ML-r²SCAN predicts that CuPtS2 (I4/mcm) has a predicted VBM–CBM gap of 0.00 eV. ML-r²SCAN gives Sc2MnAl3 (R-3m) a predicted VBM–CBM gap of 0.00 eV. ML-r2SCAN+rVV10 predicts that C6H4N10S2Mo (C2/c) has a predicted VBM–CBM gap of 1.24 eV. ML-r²SCAN predicts that BaNb3S6 (P-62m) has a predicted VBM–CBM gap of 0.00 eV.